* Na$_2$ZnGe$_3$O$_8$ in P2$_1$, No. 4: ML-r²SCAN universal anisotropy index 0.71
* Sr$_5$La$_2$YSc$_2$ in P4/mmm, No. 123: ML-r²SCAN universal anisotropy index 1.17
* Mg$_5$Ag$_4$Fe in P4/mmm, No. 123: ML-r²SCAN universal anisotropy index 2.80
* Ba$_2$MgZr$_4$Pt$_7$C in Pmmm, No. 47: ML-r²SCAN universal anisotropy index 0.90
* LiMo6S8 in R-3: ML-r²SCAN universal anisotropy index 3.3
* ZnIr$_3$ in Pm-3m, No. 221: ML-r²SCAN universal anisotropy index 1.05
* Ti2CrPd9 in Imm2: ML-r²SCAN universal anisotropy index 0.82
* YSiRuGe$_2$ in I-4m2, No. 119: ML-r²SCAN universal anisotropy index 0.249
* CaAu$_4$Bi in F-43m, No. 216: ML-r²SCAN universal anisotropy index 0.233
* Ca$_5$Se$_7$ in P-1, No. 2: ML-r2SCAN+rVV10 universal anisotropy index 0.88
* K3VO3Se in C2/c: ML-r²SCAN universal anisotropy index 1.10
* ordered Sc$_2$Ga$_{0.5}$Al$_{0.5}$N in P-6m2, No. 187: ML-r²SCAN universal anisotropy index 0.040
* Ag2SnSe2 in R-3m: ML-r²SCAN universal anisotropy index 1.42
* LaZrPd5Au3 in Pnma: ML-r²SCAN universal anisotropy index 0.282
* CaB$_2$S$_4$ in Cccm, No. 66: ML-r2SCAN+rVV10 universal anisotropy index 1.80
* Sr7La8Mn7NiPbS32 in P-43m: ML-r2SCAN+U universal anisotropy index 0.43